1. cobalt-yttrium amorphous alloy (55 at.% Co and 45 at.% Y): ML-r2SCAN meta-GGA (remark: a learned potential made the glass) density 5.98 g/cm³
2. Ba<sub>3</sub>GeP<sub>4</sub> (Pnma, #62), (100) facet: ML-r2SCAN+rVV10 ionization potential 3.24 eV
3. largely disordered Os<sub>3</sub>Cd on a HfO<sub>2</sub> substrate, with 4.5 O/nm² at the interface: ML-r2SCAN meta-GGA (remark: a learned potential made the glass; this method failed a lab check) effective work function 4.95 eV
4. CoCu<sub>9</sub>NiO<sub>24</sub>P<sub>7</sub> (C2/c, #15): ML-r2SCAN+U mean linear thermal expansion at 300 K 9.4 ppm/K
5. CMo<sub>6</sub>N<sub>2</sub>Zr (P3m1, #156), (01-11) facet: ML-r2SCAN meta-GGA work function 4.00 eV
6. Dy<sub>6</sub>LiS<sub>8</sub> (P-31m, #162): ML-r2SCAN meta-GGA resistivity at 300 K 40.6 μΩ cm
7. Mg3V2O8 (Cmce): ML-r2SCANh energy of formation -2.86 eV per atom
8. O<sub>6</sub>Si<sub>2</sub>Th (C2/c, #15), T/K = 300: ML-r2SCAN meta-GGA isotopically pure lattice thermal conductivity 5.3 W/(m K)